Approximate values: calculated results with some random noise added.

Note on Cr migration by the interstitial mechanism in HfO2 (Pca21, polar orthorhombic, charge +3, unpaired electrons: 3): migration energy barrier along the [0 0 1] direction with approximate r²SCAN is about 3.38 eV.
We report the approximate r²SCAN migration barrier in all three dimensions for migration of the fluorine interstitial in wurtzite BeO (1+ charge state) (remark: At the highest saddle the closed shell isn't the lowest electronic state) as about 2.37 eV.
Checked the approximate r²SCAN migration energy barrier Em parallel to the (0 0 1) plane for migration of the gallium interstitial in wurtzite ZnO (3+ charge state) (remark: In r2SCAN a form with the displaced host atom further from the guest, or the host further rearranged, lies up to 0.3 eV below the lowest compact form) and got about 1.54 eV.
In the case of migration of the phosphorus interstitial in zinc-blende BN (1- charge state) (remark: The r2SCAN search in the smaller supercell gave a path whose top lies 0.3 eV above this path's highest saddle in that same cell), the migration barrier in all three dimensions from approximate r²SCAN is 5.13 eV.
We consider Ga migration by the vacancy mechanism in Si (Fd-3m, diamond-cubic, on Si's site, paired with a vacancy of Si, charge -1, unpaired electrons: 2), for which the approximate HSE06 migration barrier in all three dimensions is about 1.52 eV.
If you need the migration barrier in all three dimensions for migration of the silicon interstitial in zinc-blende InP (2+ charge state), approximate HSE06 gives 1.13 eV.
The table lists the approximate HSE06 migration barrier in all three dimensions for migration of the nitrogen interstitial in zircon-type ZrSiO4 (3+ charge state) as about 2.98 eV.
The predicted migration barrier in all three dimensions for migration of the sodium interstitial in anatase TiO2 (1+ charge state), using approximate HSE06, is about 0.62 eV.
